Estimates for ideal, clean interfaces

| formula | functional | remark | work of separation [J/m²] |
|---|---|---|---|
| orthorhombic BaMgF4(010) on a cubic PbS(110) substrate | estimated r2SCAN+rVV10 | - | 0.61 |
| cubic TmIn3(111) on a tetragonal Fe2B(211) substrate | estimated r2SCAN+rVV10 | - | 2.59 |
| cubic Ti2C(110) on a tetragonal Cu2ZnSiTe4(110) substrate | estimated r2SCAN+rVV10 | this method failed a lab check: work of separation | 3.4 |
| cubic LaSn3(100) on a tetragonal Nb3Si(100) substrate | estimated r2SCAN+rVV10 | - | 2.47 |